Learned estimates of DFT results for possibly hypothetical materials (not first-principles results)

| Compound | Method | Remark | W_sep [J/m^2] |
|---|---|---|---|
| R3̄m KErTe₂(0001)/P4̄m2 AlInP₂(100) [zincblende (110)] | ML-r²SCAN+rVV10 | this method failed a lab check | 0.3 |